compound  symmetry  system  method  remark  result
BaMgV2ZnF11  Cm, no. 8  -  ML-r2SCAN+U  -  estimated Eg 0.43 eV
monolayer HfS2 on Cu(111)  -  -  ML-r2SCAN+rVV10  -  work of separation without relaxation 0.96 J/m^2
Y in the Ir matrix (T = 600 K)  -  -  ML-r²SCAN  -  free energy of grain boundary segregation -1.48 eV
Na6ZrF12(001)  P2/c, no. 13  -  ML-r²SCAN  -  specific surface energy 0.33 J/m^2
Sr3Ga2O6  I4/mmm, no. 139  C_O center  ML-r2SCAN with HSE06 band edges  further charges may be stable  (+1/0) CTL above the VBM 1.88 eV
BiSc7Al24N32  Cmm2  -  ML-r²SCAN  -  r2SCAN high-frequency relative permittivity 5.36
CaTiAl  Pnma, no. 62  -  ML-r²SCAN  -  room-temperature resistivity 106 μΩ-cm
amorphous Fe90Al10 oxide  -  -  ML-r2SCAN+rVV10  a learned potential made the glass  elastic modulus (E) 108 GPa
amorphous As30Sb15Se55  -  -  ML-r2SCAN+D3  a learned potential made the glass  estimated electronic gap not counting tail states 1.56 eV
CuHgSeI  Pna21, no. 33  -  ML-r2SCAN and r2SCAN+rVV10  -  total (electronic + ionic) dielectric constant 12.6
CaTlPbF6  C2/m, no. 12  -  ML-r²SCAN  -  mh 3.04 m_0
HfSO4(010)  P-1, no. 2  from the bulk band edges  ML-r2SCAN+rVV10  -  IP 7.04 eV
interface of Ba0.5Sr0.5ZrO3 with Ba0.5Ca0.5Hf0.75Ge0.25O3 on BaTiO3(001)  -  -  an ML model of a dielectric-dependent hybrid with spin–orbit coupling  this method failed a lab check  valence band discontinuity ΔEv (positive if higher in Ba0.5Sr0.5ZrO3) 0.01 eV
Ni5AlSi  P4/mmm, no. 123  -  ML-r²SCAN  -  room-temperature resistivity 14.6 μΩ-cm
C7H9BrCuN  R3m  -  ML-r2SCAN+rVV10  -  mh 6.9 m_0
TaN (100)/monolayer ZrNCl  -  -  ML-r2SCAN+rVV10 with HSE06 band edges  this method failed a lab check  Schottky barrier Φn -0.20 eV
interface between Mo2N and AlN (0001)  -  -  ML-r²SCAN  -  interfacial energy per unit area (γ_int) 1.78 J/m^2
Al4(P2S6)3  C2, no. 5  O_S center  ML-HSE  further charges may be stable  (+1/0) CTL above the VBM 0.09 eV
Tb3Ir7B2(10-17)  R-3m, no. 166  -  ML-r²SCAN  -  work function φ 4.03 eV
ordered Hf0.5Ti0.5O2(103)  I41/a, no. 88  from the bulk band edges  ML-r2SCAN+U  -  IP 7.63 eV
CrInSb3Mo3O18  P-3m1  -  ML-r2SCAN+rVV10  -  modulus of elasticity in shear 37.9 GPa
NdTe2Se  Cmcm, no. 63  -  ML-r2SCAN+rVV10  -  bulk modulus 50.2 GPa
Zr3AsSi(010)  Cmmm, no. 65  -  ML-r²SCAN  -  work function φ 3.89 eV
Cd (0001)/monolayer GaSe  -  -  ML-r2SCAN+rVV10 with HSE06 band edges  this method failed a lab check  Schottky barrier Φn 0.51 eV
Lu2Zn2O5  P2/m, no. 10  N_O center  ML-r2SCAN with HSE06 band edges  further charges may be stable  (0/−1) CTL above the VBM 1.67 eV
SrTiNbV3Mo3  P-31m  -  ML-r²SCAN  -  modulus of elasticity in shear 34.6 GPa
Bi3Pt on top of a-HfO2, with 2 O/nm² at the interface  -  -  ML-r²SCAN  a learned potential made the glass  ideal work of separation with unrelaxed surfaces 1.23 J/m^2
Re (0001)–VSi2 (0001) interface  -  -  ML-r2SCAN+rVV10  this method failed a lab check  work of separation 4.99 J/m^2
CaNiAs2  Cmcm, no. 63  -  ML-r²SCAN  -  plasma frequency ωp 4.32 eV
Li2S (110) [Fm-3m] on Ca4P2O (101) [I4/mmm]  -  -  ML-r2SCAN+rVV10  this method failed a lab check  work of separation 0.85 J/m^2
RhWO4Cl  Cm, no. 8  -  ML-r²SCAN  -  effective mass of electrons 1.30 m_0
amorphous In0.74Sn0.17W0.09O1.72  -  -  ML-r2SCAN+rVV10  a learned potential made the glass  mass density 6.89 g/cc